Machine-learning estimates, not calculations

Calculations on the rhombohedral Ba₃Nb₂O₈(0001)/cubic K₂PdCl₆(111) interface with ML-r2SCAN+rVV10 yield a work of interfacial separation of 0.41 J m⁻². With ML-r2SCAN+rVV10, we obtain for the SnO₂(101)/TiN(001) interface (remark: this method failed a lab check: a work of adhesion's change between two substrates) a work of separation (WoS) of 2.51 J m⁻². Calculations on the tetragonal Nb₂₁S₈(110)/rhombohedral CaPdF₆(011̄2) interface with ML-r2SCAN+rVV10 (remark: this method failed a lab check: work of separation) yield a work of interfacial separation of 5.77 J m⁻². With ML-r2SCAN+rVV10, we obtain for the tetragonal Zr₅Te₄(100)/cubic LaRh₂(110) interface a work of interfacial separation of 1.92 J m⁻². Calculations on P63/mmc TaS2(0001) on P6/mmm ScB2(11-20) with ML-r2SCAN+rVV10 yield a work of interfacial separation of 1.7 J m⁻². Calculations on the hexagonal Hf₂S(0001)/orthorhombic Y₃Ge₅(010) interface with ML-r2SCAN+rVV10 yield a work of interfacial separation of 2.85 J m⁻². With ML-r2SCAN+rVV10, we obtain for Cu(001) on Ga2O3(11−20) (corundum structure) (remark: this method failed a lab check: a work of adhesion's change between two substrates) a work of separation (WoS) of 1.47 J m⁻². Calculations on the cubic LuRh₂(110)/cubic MgTe₂(110) interface with ML-r2SCAN+rVV10 (remark: this method failed a lab check: work of separation) yield a work of interfacial separation of 2.43 J m⁻².